We used a machine-learned model to estimate what the named method would give for every value below; these are not calculations or measurements. Some random noise has been added.

The surrogate r2SCAN result for the minimum segregation energy (interface minus semiconductor interior, at the most favourable site) of interstitial F at the interface of IrO2 on Si(110) (remark: an idealized interface) is -1.92 eV.
The predicted dopant segregation energy (positive if the dopant prefers the semiconductor interior to every interface site) for an interstitial S atom at the interface of Si(001) with an overlayer of amorphous Y0.6B0.4O1.5 (remark: an idealized interface; a learned potential made the glass), using surrogate r2SCAN, is about -2.5 eV.
The best-site segregation energy that surrogate r2SCAN assigns to one Sn atom in place of a host Si atom located at the Si(001)/Ni2Ga3 boundary (remark: an idealized interface) is -0.1 eV.
Based on surrogate HSE06, the defect-pair binding energy (all species neutral, positive for attraction) for a complex of Sn at a site normally held by Ce and a single Sc interstitial at nearest-neighbour separation in fluorite CeO2 is estimated at 1.71 eV.
For the pair binding energy (neutral charge states, negative if unbound) of the S_i defect immediately neighbouring substitutional Ga on the Ge site in Ge, surrogate HSE06 yields 0.29 eV.
The binding energy (cost of moving the two defects far apart, all species neutral) for the Ru_Ge substitutional defect next to Bi substituting for Ge in SiGe (F-43m), according to surrogate HSE06, is 1.6 eV.
